compound & theory & remark & electron barrier height [eV] \\
\hline
WC on Ge(001) & ML-r2SCAN with HSE06 band edges & this method failed a lab check & 0.56 \\
NbAl3 on AlN(10-10) & ML-r2SCAN with HSE06 band edges & this method failed a lab check & 2.50 \\
VZn3 on ZnO(000-1) & ML-r2SCAN with HSE06 band edges & this method failed a lab check & 0.17 \\
film of diruthenium phosphide on InGaAs₂(001) & ML-r2SCAN with HSE06 band edges & this method failed a lab check & -0.05 \\